amorphous Si₀.₃₇Y₀.₃₂Al₀.₂₅Ti₀.₀₆O₁.₂₇N₀.₃ by ML-r²SCAN (remark: a learned potential made the glass) => energy of formation (E_form) -2.90 eV/atom